Sr2Ti2NiSnP2O12 (space group #14) | ML-r2SCAN+U | predicted E_gap 1.8 eV